IO2SrY (space group No. 63) by ML-HSE -> predicted VBM–CBM gap 4.71 eV
Bi7Sb7Se10SiTe14 (space group No. 2) by ML-HSE -> predicted VBM–CBM gap 0.74 eV
RhS3Sn (space group No. 11) by ML-HSE -> predicted VBM–CBM gap 0.00 eV
RbCN (space group Cc) by ML-DD-RSH-CAM -> predicted VBM–CBM gap 9.27 eV
Al6Ba4O16W (space group No. 217) by ML-HSE -> predicted VBM–CBM gap 5.31 eV
O2SnZr (space group No. 194) by ML-HSE -> predicted VBM–CBM gap 0.00 eV
Ir3KPt2Te10Tl2 (space group No. 12) by ML-HSE -> predicted VBM–CBM gap 0.33 eV
Be4Cd6O20Ru5 (space group No. 123) by ML-HSE -> predicted VBM–CBM gap 1.14 eV
F11Ge2LaSi (space group No. 5) by ML-HSE -> predicted VBM–CBM gap 6.37 eV
Li4Ca2ZnGe2N6 (space group C2/m) by ML-HSE -> predicted VBM–CBM gap 3.68 eV
CeHP (space group No. 194) by ML-HSE -> predicted VBM–CBM gap 0.81 eV
CuCdZnTe3 (space group Cm) by ML-HSE -> predicted VBM–CBM gap 0.00 eV
Ba24Hf5O36Ru (space group No. 147) by ML-HSE -> predicted VBM–CBM gap 2.23 eV
Mo2Nb2O11 (space group No. 1) by ML-HSE -> predicted VBM–CBM gap 3.20 eV
Y2ScAlO6 (space group P42) by ML-HSE -> predicted VBM–CBM gap 6.30 eV
thallium tetrachlorogallate (space group No. 62) by ML-DD-r2SCANH with spin-orbit coupling -> predicted VBM–CBM gap 6.75 eV